Task: estimate the ML-r2SCAN result for Sr6Cu3Ge4Pt2 [Immm].
Answer: volume per atom 24.7 Å^3/atom